These calculated values have been blurred a little, so none is exact.

When HfO$_{2}$(100) (polar orthorhombic hafnia structure) covered by Al(001) is treated with approximate r2SCAN+rVV10 with HSE06 band edges, the electron Schottky barrier is about 1.1 eV.
At the approximate r2SCAN level, the band offset shift (Ge − Si) for O as an interstitial at the interface of Ge on Si(111) (1.95×10¹⁴ per cm²) is about -0.01 eV.
The segregation energy E$_{seg}$ from the bulk that approximate r2SCAN (VASP, relaxed) assigns to P for Si in plane 3 (site 2, with 2 Ge and 2 Si as neighbours) at a contact of amorphous Ti0.50(Si,Ge)0.50 on Si0.5Ge0.5, sample 12 is -0.35 eV.
Note that the approximate HSE06 E$_{b}$ (neutral defects, isolated defects minus complex) for H at an interstitial site paired with a N vacancy defect ($\mathrm{H_{i}}$–$\mathrm{Vac_{N}}$) in h-BN (P6$_{3}$/mmc) is about 4.63 eV.
Density functional theory with approximate r2SCAN+rVV10 with HSE06 band edges puts the E$_{v}$(CsPbBr$_{3}$) - E$_{v}$(Ba$_{3}$P$_{4}$) for cubic CsPbBr$_{3}$(100) on Ba$_{3}$P$_{4}$(010) at about -0.9 eV.
Modelling the La$_{3}$Hf/a-SiO$_{2}$ interface (remark: a learned potential made the glass) with approximate r2SCAN, one finds that the rigid work of separation is about 2.49 J/m2.
With exchange and correlation described by approximate r2SCAN, the metastable trap level E$_{t}$ − E$_{v}$ (2-/-) for Li substituting for Ga paired with Cd substituting for Ga ($\mathrm{Li_{Ga}}$–$\mathrm{Cd_{Ga}}$) in GaN is about 1.0 eV.
Within the approximate r2SCAN approximation, the E$_{b}$ ($\mathrm{N_{O}}^{-}$ + $\mathrm{Na_{Mg}}^{-}$ ⇌ ($\mathrm{N_{O}}$–$\mathrm{Na_{Mg}}$)$^{2-}$, isolated defects minus complex) for Na substituting for Mg paired with N substituting for O ($\mathrm{Na_{Mg}}$–$\mathrm{N_{O}}$) in MgO takes the value -1.08 eV.
Approximate PBE0 predicts the trap level E$_{t}$ − E$_{v}$ (3+/4+) for Mo substituting for In paired with Hf substituting for In ($\mathrm{Mo_{In}}$–$\mathrm{Hf_{In}}$) in bixbyite In$_{2}$O$_{3}$ (remark: Hf_In–Mo_In(+4) may not be converged) to be about 1.60 eV.
The entry for F at an interstitial site paired with Si substituting for Zr ($\mathrm{F_{i}}$–$\mathrm{Si_{Zr}}$) in m-ZrO$_{2}$ (remark: Si_Zr–F_i can rearrange into a lower defect; the host may rearrange around Si_Zr–F_i(+2); F_i(+1) can rearrange into a lower defect; F_i can rearrange into a lower defect) records the approximate r2SCAN E$_{b}$ ($\mathrm{Si_{Zr}}^{+}$ + $\mathrm{F_{i}}^{+}$ ⇌ ($\mathrm{Si_{Zr}}$–$\mathrm{F_{i}}$)$^{2+}$, isolated defects minus complex) as 0.27 eV.
Using approximate r2SCAN+rVV10 with HSE06 band edges, we find that the E$_{v}$(SnSb$_{2}$Te$_{4}$) - E$_{v}$(arsenene) for arsenene on SnSb2Te4 (remark: this method failed a lab check: barrier for holes) is about 0.91 eV.
The approximate r2SCAN (VASP, relaxed, k points: 4) electron barrier height shift for P for Si in plane 3 (site 3, with 4 Si as neighbours) at a contact of amorphous Co0.50Si0.50 on Si, sample 2 is -0.67 eV.
Evaluating the segregation energy normalised per defect for a (11$\bar{2}$4) GB in Ru with O inserted in interstice 2 with approximate LDA (VASP, on a learned potential's structure, mesh ang: 32) gives about -1.44 eV.
In this work, the E$_{v}$(Si$_{2}$N$_{2}$O) - E$_{v}$(GaN) for Cmc21 Si2N2O(110) on P63mc GaN(10-10) at the approximate r2SCAN+rVV10 with HSE06 band edges level is about -0.05 eV.
As for Sr on Zr's site next to a vacancy of O in monoclinic ZrO2 (P21/c), the E$_{rel}$ (lowest found at r = 5.02 Å, q = 0, zero at the nearest pair) with approximate r2SCAN comes out at 1.2 eV.
What does approximate r2SCAN give for the ΔG$_{seg}$ at grain boundaries of Ir in Ni at 900 K? -0.04 eV.
With exchange and correlation described by approximate r2SCAN, the E$_{rel}$ (substitutional, Si atomic layer 2, main interface site = 0) for Si$_{0.75}$Ge$_{0.25}$ on (001) Si with Tl substitution for either Ge or Si at the interface (1.69×10¹⁴ per cm²) (remark: the alloy is an ordered stand-in) is about 0.08 eV.
